Approximate values: calculated results with some random noise added.

The predicted activation energy of diffusion for diffusion of the $\mathrm{Mo_{Ag}}$-$\mathrm{V_{Ag}}$ complex in silver (Ag), using approximate r2SCAN meta-GGA, is about 2.19 eV.
Approximate r2SCAN meta-GGA predicts the activation energy of diffusion for diffusion of the $\mathrm{Ta_{Co}}$-$\mathrm{V_{Co}}$ complex in hcp cobalt to be about 2.21 eV.
The approximate r2SCAN meta-GGA number for the activation energy of diffusion of diffusion of the $\mathrm{Mn_{Co}}$-$\mathrm{V_{Co}}$ complex in hcp cobalt is about 2.8 eV.
With the approximate r2SCAN meta-GGA functional, the activation energy of diffusion for diffusion of the $\mathrm{Ga_{Ag}}$-$\mathrm{V_{Ag}}$ complex in silver (Ag) works out to about 1.6 eV.
We report the approximate r2SCAN meta-GGA activation energy of diffusion for diffusion of the $\mathrm{Zn_{Co}}$-$\mathrm{V_{Co}}$ complex in hcp cobalt as about 2.6 eV.
The approximate r2SCAN meta-GGA number for the activation energy of diffusion of diffusion of the $\mathrm{Re_{Ag}}$-$\mathrm{V_{Ag}}$ complex in silver (Ag) (remark: The lowest form has the vacancy as far from the guest as the definition allows, so they may repel, and be kept together only by the definition) is about 2.00 eV.
Our approximate r2SCAN meta-GGA estimate of the activation energy of diffusion for diffusion of the $\mathrm{Pd_{Au}}$-$\mathrm{V_{Au}}$ complex in gold (Au) is 1.52 eV.
Checked the approximate r2SCAN meta-GGA activation energy of diffusion for diffusion of the $\mathrm{Ag_{Au}}$-$\mathrm{V_{Au}}$ complex in gold (Au) and got 1.02 eV.
With exchange and correlation described by approximate r2SCAN meta-GGA, the activation energy of diffusion for diffusion of the $\mathrm{Re_{Co}}$-$\mathrm{V_{Co}}$ complex in hcp cobalt is 3.01 eV.
The activation energy of diffusion obtained with approximate r2SCAN meta-GGA for diffusion of the $\mathrm{In_{Ir}}$-$\mathrm{V_{Ir}}$ complex in iridium (Ir) is about 3.6 eV.
The predicted activation energy of diffusion for Sn migration by the vacancy mechanism in Pt (Fm-3m, fcc, on Pt's site, paired with a vacancy of Pt), using approximate r2SCAN meta-GGA, is 1.75 eV.
